Machine-learning estimates, not calculations

surrogate HSE06 gives the Ca_Hf-Ti_Hf complex in Hf0.5Zr0.5O2 in hafnia's polar orthorhombic form, with Hf and Zr in alternate (001) planes a binding energy (positive if they attract) (Ca_Hf(-2) + Ti_Hf(-2) → Ca_Hf–Ti_Hf(-4)) of -0.57 eV.